{"formula": "Ca6Bi2AsP", "sg": "P21/c", "case": "Pd on Ca's site", "xc": "ML-DFT-HSE06", "remark": "further charges may be stable", "trap level Et − Ev (−/0) [eV]": 0.58}
{"formula": "In4ZnAs4S", "sg": "R3m, no. 160", "case": "Va_Zn center", "xc": "ML-r2SCAN+rVV10 with HSE06 band edges", "remark": "further charges may be stable", "trap level Et − Ev (−/0) [eV]": 0.06}
{"formula": "NbPO5", "sg": "Aem2", "case": "Ti on Nb's site", "xc": "ML-r2SCAN with HSE06 band edges", "remark": "further charges may be stable", "trap level Et − Ev (−/0) [eV]": 1.27}
{"formula": "WCa3O6", "sg": "R-3, no. 148", "case": "Li_Ca center", "xc": "ML-r2SCAN with HSE06 band edges", "remark": "further charges may be stable", "trap level Et − Ev (−/0) [eV]": 1.45}
{"formula": "ZnMgTe2", "sg": "I-42d, no. 122", "case": "vanadium incorporated on the Mg sublattice", "xc": "ML-r2SCAN+rVV10 with HSE06 band edges", "remark": "further charges may be stable", "trap level Et − Ev (−/0) [eV]": 2.59}
{"formula": "PbSiS4", "sg": "I-4, no. 82", "case": "O_S center", "xc": "ML-DFT-HSE06", "remark": "further charges may be stable", "trap level Et − Ev (−/0) [eV]": 2.06}
{"formula": "Cu2MgSiSe2S2", "sg": "Fmm2", "case": "N on Se's site", "xc": "ML-r2SCAN with HSE06 band edges", "remark": "further charges may be stable", "trap level Et − Ev (−/0) [eV]": 0.58}
{"formula": "ZnCdTe2", "sg": "R3m, no. 160", "case": "Li_Zn center", "xc": "ML-DFT-HSE06", "remark": "further charges may be stable", "trap level Et − Ev (−/0) [eV]": 0.05}
{"formula": "Cu2SiS3", "sg": "Cc, no. 9", "case": "Va_S center", "xc": "ML-DFT-HSE06", "remark": "further charges may be stable", "trap level Et − Ev (−/0) [eV]": 1.66}
{"formula": "BaSi4O9", "sg": "P321", "case": "B on Si's site", "xc": "ML-DFT-HSE06", "remark": "further charges may be stable", "trap level Et − Ev (−/0) [eV]": 1.28}
{"formula": "SiS2", "sg": "I-42d", "case": "F on S's site", "xc": "ML-r2SCAN with HSE06 band edges", "remark": "further charges may be stable", "trap level Et − Ev (−/0) [eV]": 2.92}
{"formula": "TiKAsP2O9", "sg": "P-1, no. 2", "case": "Va_P center", "xc": "ML-DFT-HSE06", "remark": "further charges may be stable", "trap level Et − Ev (−/0) [eV]": 1.96}
{"formula": "SrMg3Sn2Se6", "sg": "P2/c", "case": "Sn on Sr's site", "xc": "ML-r2SCAN with HSE06 band edges", "remark": "further charges may be stable", "trap level Et − Ev (−/0) [eV]": 1.10}
{"formula": "SrMoO4", "sg": "P21/c", "case": "interstitial H", "xc": "ML-DD-RSH-CAM", "remark": "further charges may be stable", "trap level Et − Ev (−/0) [eV]": 6.47}
{"formula": "Bi2AgS3Cl", "sg": "P21/m, no. 11", "case": "F_S center", "xc": "ML-DD-RSH-CAM", "remark": "further charges may be stable", "trap level Et − Ev (−/0) [eV]": 1.59}
{"formula": "scheelite ZrGeO4", "case": "Mn_Ge center", "xc": "ML-r2SCAN with HSE06 band edges", "remark": "further charges may be stable", "trap level Et − Ev (−/0) [eV]": 2.98}
{"formula": "InGa2Sb3", "sg": "Cc", "case": "Si on Sb's site", "xc": "ML-DFT-HSE06", "remark": "further charges may be stable", "trap level Et − Ev (−/0) [eV]": 0.00}
{"formula": "PbSr2S3", "sg": "Immm, no. 71", "case": "N_S center", "xc": "ML-DFT-HSE06", "remark": "further charges may be stable", "trap level Et − Ev (−/0) [eV]": 0.55}
{"formula": "Y2Hf2O5Se2", "sg": "I4/mmm", "case": "N on Se's site", "xc": "ML-DFT-HSE06", "remark": "further charges may be stable", "trap level Et − Ev (−/0) [eV]": 0.60}
{"formula": "Rb3Fr2AtO6", "sg": "C2/m, no. 12", "case": "H_i center", "xc": "ML-r2SCAN with HSE06 band edges", "remark": "further charges may be stable", "trap level Et − Ev (−/0) [eV]": 2.06}
{"formula": "BeAg2SiSe4", "sg": "I-4, no. 82", "case": "As_Si center", "xc": "ML-r2SCAN with HSE06 band edges", "remark": "further charges may be stable", "trap level Et − Ev (−/0) [eV]": 1.61}
{"formula": "AlCsSeS", "sg": "Cc, no. 9", "case": "Va_S center", "xc": "ML-r2SCAN with HSE06 band edges", "remark": "further charges may be stable", "trap level Et − Ev (−/0) [eV]": 3.92}
{"formula": "Bi2NdO4Br", "sg": "P4/mmm, no. 123", "case": "O_i center", "xc": "ML-DD-RSH-CAM", "remark": "further charges may be stable; 4f levels left out", "trap level Et − Ev (−/0) [eV]": 2.06}
{"formula": "Cd5SeS4", "sg": "R3m, no. 160", "case": "Li_Cd center", "xc": "ML-DFT-HSE06", "remark": "further charges may be stable", "trap level Et − Ev (−/0) [eV]": 0.12}